Approximate values from a learned model for real and hypothetical materials (not simulated directly).

ML-r²SCAN+D3 run on amorphous As39Si14Te23S24 (remark: a learned potential made the glass) finished: formation energy = -0.11 eV/atom
ML-r²SCAN+D3 run on amorphous Se52Ge24Si14Sb10 (remark: a learned potential made the glass) finished: formation energy = -0.18 eV/atom
ML-r²SCAN run on amorphous Si61Tm39 oxynitride with 20% N (remark: a learned potential made the glass) finished: formation energy = -2.65 eV/atom
ML-r²SCAN run on amorphous Ga2O3-Al2O3-La2O3 (molar ratio 62:28:10) (remark: a learned potential made the glass) finished: formation energy = -2.65 eV/atom